At the ML-hybrid DFT (HSE06) level, orthorhombic Sr<sub>3</sub>OsTe<sub>2</sub> (Pnma) shows a predicted energy band gap of 0.35 eV.